These calculated values have been blurred a little, so none is exact

wurtzite ZnO (P63mc), Zn vacancy and N substituting for O side by side; approximate HSE06 (remark: N_O–v_Zn(+3) can rearrange into a lower defect; N_O–v_Zn can rearrange into a lower defect); location of ε(+3/+1) above the valence band edge 1.32 eV
theta-Al2O3 (C2/m), Si_Al-V_Al pair; approximate HSE06 (remark: the host may rearrange around Si_Al–v_Al(+2); the host may rearrange around Si_Al–v_Al(+1)); energy of the +2/+1 transition above the valence band top 0.14 eV
monoclinic HfO2 (P21/c), first-neighbour pair formed by Ca substituting for Hf and interstitial Cu; approximate HSE06; +2/+1 level relative to the VBM -0.18 eV
hexagonal La2O3, germanium on the lanthanum site; approximate HSE06; thermodynamic charge transition level (-1/-3) from the valence band 4.64 eV
bixbyite In2O3 (Ia-3), N_O-Si_In complex; approximate HSE06; thermodynamic +4/+3 level above the valence band 1.17 eV
wurtzite GaN (P63mc), Li on the Ga sublattice in the first coordination shell of As occupying one N site; approximate HSE06 (remark: As_N–Li_Ga can rearrange into a lower defect); -1/-2 thermodynamic level (from VBM) 2.26 eV
baddeleyite (ZrO2), W on Zr's site; approximate HSE06; transition level above valence band (+1/0) 3.75 eV
alpha-quartz GeO2 (P3121), P_Ge substitutional defect paired with the N_O substitutional defect at nearest-neighbour distance; approximate HSE06; ε(+1/0) above the valence band maximum 1.78 eV
wurtzite AlN (P63mc), complex of a Ga atom occupying an Al site and Zn on the Al site; approximate HSE06; location of ε(+1/0) above the valence band edge -0.14 eV